{"compound": "trigonal CrCu2O2", "space_group": "#164", "method": "ML-r²SCAN+U", "estimated band gap [eV]": 0.00}